Machine-learning estimates for possibly hypothetical materials.

Cu₅ScO₄ in P1̄, no. 2; ML-r2SCAN; formation enthalpy -1.28 eV/atom
La₂Nd₂Th₅O₁₀ in I4/mmm, no. 139; ML-HSE06; formation enthalpy -2.99 eV/atom
Sr₁₂V₈In₂MoO₃₂ in P1, no. 1; ML-r²SCAN+U; formation enthalpy -2.85 eV/atom
Ag2CdYS4 in P2/m; ML-r2SCAN; formation enthalpy -0.90 eV/atom